Estimates for ideal, clean interfaces

ML-estimated r2SCAN+rVV10 predicts that orthorhombic RuB2(110) on rhombohedral perovskite LaCuO3(10-14) has a work of separation of 4.48 J/m². ML-estimated r2SCAN+rVV10 gives cubic Ag2O(110) on orthorhombic RuGa2(111) a work of separation of 2.46 J/m². ML-estimated r2SCAN+rVV10 predicts that orthorhombic perovskite NdRhO3(100) on trigonal SrZn2P2(10-11) has a work of separation of 1.49 J/m². ML-estimated r2SCAN+rVV10 predicts that Fm-3m NbC(100) on P42/mnm CrO2(100) has a work of separation of 1.66 J/m².